A fitted model's guesses for possibly hypothetical materials:

monoclinic Y5Ce2InS12 (yttrium cerium indium sulfide) in #15 by ML-HSE => predicted band-gap energy 2.21 eV
cubic Sn3Se4 (tin selenide) in #227 by ML-HSE => predicted band-gap energy 0.00 eV
monoclinic Li2MoCl6 (lithium molybdenum chloride) in #12 by ML-HSE => predicted band-gap energy 1.38 eV
tetragonal CsTl(OH)2 in #87 by ML-HSE => predicted band-gap energy 3.42 eV
orthorhombic Ba2NbWN5 (barium niobium tungsten nitride) in #36 by ML-HSE => predicted band-gap energy 2.72 eV
monoclinic KAgGaF6 (potassium silver gallium fluoride) in #5 by ML-HSE => predicted band-gap energy 2.83 eV
KTiTe2 in P-3m1 by ML-HSE => predicted band-gap energy 1.20 eV
monoclinic Li8Sb2CaS10 in #12 by ML-HSE => predicted band-gap energy 2.47 eV
rhombohedral RbNa2Ag3P2 (rubidium sodium silver phosphide) in #166 by ML-HSE => predicted band-gap energy 1.16 eV
S13H15Cl4NO4 in P21 by ML-HSE => predicted band-gap energy 3.85 eV
tetragonal cuprous azide in #141 by ML-HSE06+D3 => predicted band-gap energy 2.04 eV
hexagonal Nd3InCu2SiS9 in #173 by ML-HSE (remark: 4f levels left out) => predicted band-gap energy 2.67 eV
NaMoF6 in C2/m by ML-HSE => predicted band-gap energy 2.14 eV
cubic KMgAlO3 (potassium magnesium aluminum oxide) in #198 by ML-G0W0 with spin-orbit coupling => predicted band-gap energy 7.05 eV
rhombohedral Pb2Pt3O8 (lead platinum oxide) in #166 by ML-HSEsol => predicted band-gap energy 2.07 eV
orthorhombic intermetallic La2AgZn in #63 by ML-HSE => predicted band-gap energy 0.00 eV
trigonal AlSiAs3 in #156 by ML-HSE => predicted band-gap energy 0.57 eV
tetragonal CaRu2AsP in #107 by ML-HSE => predicted band-gap energy 0.00 eV
rhombohedral Ag3ScF6 (silver scandium fluoride) in #167 by ML-HSE => predicted band-gap energy 3.59 eV
tetragonal RbScO2 (rubidium scandium oxide) in #129 by ML-HSE => predicted band-gap energy 5.14 eV
trigonal CaNb6NiPN3 in #143 by ML-HSE => predicted band-gap energy 0.00 eV
Mg4TeSe3 in R-3m by ML-HSEsol => predicted band-gap energy 1.01 eV
tetragonal NiTi8Sn7F48 (nickel titanium tin fluoride) in #139 by ML-PBE0 => predicted band-gap energy 4.42 eV
monoclinic ordered Li4Ba1.5Sr1.5Si2N6 in #3 by ML-DD-r2SCANH with spin-orbit coupling => predicted band-gap energy 3.52 eV